Neural-network predictions for real and hypothetical materials (not simulated directly).

We ran ML-HSE06 on GaPSe3S (P1) and found that its estimated band gap E_g is 2.46 eV.
We ran ML-r²SCAN+rVV10 on a (001)-oriented Ge2S6Te surface (P2) and found that its valence band maximum below the vacuum level is 6.25 eV.
We ran ML-r²SCAN+rVV10 on amorphous Ga27Ge13Te53Sb7 (remark: a learned potential made the glass) and found that its tensile modulus is 29.4 GPa.
We ran ML-r²SCAN+rVV10 with HSE06 band edges on the C49 ZrSi2(010)/orthorhombic perovskite BaTiO3(100) interface (remark: this method failed a lab check) and found that its electron Schottky barrier is 0.32 eV.
We ran ML-r²SCAN with HSE06's shift on amorphous Ca48B35Al17 oxide (remark: a learned potential made the glass; this method failed a lab check) and found that its estimated Tauc gap energy E_T is 6.08 eV.
When Nd on Te's site in Cu2CdGeTeSe3 (Cm) is calculated with ML-r²SCAN+rVV10 with HSE06 band edges (remark: further charges may be stable; 4f levels left out), the (0/-) defect level above the top of the valence band is 0.43 eV.
When the Ni(100)/single-layer PbI2 contact is calculated with ML-r²SCAN+rVV10, the unrelaxed W_sep is 1.82 J/m2.
We ran ML-r²SCAN+rVV10 on bilayer MgSbSe3 (remark: this method failed a lab check) and found that its work of adhesion is 0.292 J/m2.
We ran ML-r²SCAN+rVV10 on AgAl2Si (R3m) and found that its estimated band gap E_g is 0.00 eV.
We ran ML-r²SCAN on AlMo3V2 (C2/m) and found that its estimated band gap E_g is 0.00 eV.
We ran ML-r²SCAN+rVV10 on Ge13H10O4 (P1) and found that its electron effective mass is 0.72 m₀.
When a tetragonal Mo2N(100)/rhombohedral AlF3(01-12) junction is calculated with ML-r²SCAN+rVV10 (remark: this method failed a lab check), the interfacial work of separation is 0.80 J/m2.